Machine-learning estimates, not calculations

| Formula | Functional | Remark | Work of separation [J m-2] |
|---|---|---|---|
| NaBr(100) grown on ThS2(100) | surrogate r2SCAN+rVV10 | - | 0.26 |
| Ce(111) on top of BaO-terminated cubic perovskite-structured BaSnO3(001) | surrogate r2SCAN+rVV10 | this method failed a lab check: a work of adhesion's change between two substrates | 1.48 |